Machine-learning estimates, not calculations

zincblende aluminium arsenide, H–Ag complex (H_{i}–Ag_{Al}) | estimated hybrid DFT (HSE06) (remark: shallow levels aren't counted) | trap level Et − Ev (0/-): 0.68 eV